We used a machine-learned model to estimate what the named method would give for every value below; these are not calculations or measurements. Some random noise has been added.

Turning to vanadium on Ge's site next to interstitial O in diamond-cubic Ge (Fd-3m), the surrogate HSE06 Eb for neutral defects (positive means attraction) amounts to about 2.1 eV.
The pairing energy (positive means attraction) for neutral defects that surrogate HSE06 assigns to a substitutional H impurity at the Si site complexed with Pt at an interstitial site (H_Si–Pt_i) in zinc-blende Si0.5Ge0.5 (an ordered alloy) is 3.0 eV.
Question: For the complex formed when the Mo_i defect joins a vacant site bordered by three C in substitutional positions in diamond cubic elemental silicon, what is the neutral-interstitial binding energy in surrogate HSE06? Answer: 3.4 eV.
Property: complex binding energy (positive = bound) for neutral defects; system: a C substitutional complexed with an interstitial Au atom (C_Ge–Au_i) in diamond-cubic germanium; surrogate HSE06 value: 1.03 eV.
Q: What is the surrogate HSE06 binding energy (positive if they attract) (between neutral defects) for Re on Si's site next to interstitial Na in zinc-blende SiGe (F-43m, an ordered alloy)? A: about 1.1 eV.
If you need the binding energy for neutral pair from neutral constituents (positive if bound) for a pair made of substitutional La and substitutional Ca in elemental silicon-I, surrogate HSE06 gives about 2.7 eV.
Result for the Nb_Ge–Ptᵢ center in zinc-blende SiGe (ordered alloy structure), surrogate HSE06 level, binding energy of the complex for neutral pair from neutral constituents (positive means attraction): 2.6 eV.
The value we adopt for the surrogate HSE06 E$_b$ (positive if bound) for neutral pair from neutral constituents of Ta on Ge's site next to interstitial C in diamond-cubic Ge (Fd-3m) is 2.87 eV.
For a system consisting of chromium at an interstitial site added to the vacancy-dopant cluster Zn4V in Si (silicon) (remark: all defects neutral), the surrogate HSE06 binding energy of the added interstitial is about 2.0 eV.
At the surrogate HSE06 level, the trap binding energy (last interstitial only, all species neutral, positive if trapped) for the complex formed when interstitial iron joins a vacant site bordered by two Sn in substitutional positions in diamond-cubic Ge (Fd-3m) is 2.2 eV.
In the surrogate HSE06 description of a complex of a Zr interstitial and Au incorporated on the Ge sublattice in zinc-blende Si0.5Ge0.5 (ordered alloy), the binding energy (positive if they attract) (between neutral defects) is 1.7 eV.
The table lists the surrogate HSE06 total vacancy-dopant binding energy for a monovacancy with one As and two Sn substituted in its first shell in diamond cubic Si (Fd-3m) (remark: all defects neutral) as 3.1 eV.
If surrogate HSE06 is used for the W-Re pair (W_i–Re_Ge) in Ge, the resulting binding energy (positive if they attract) (between neutral defects) is about 2.29 eV.
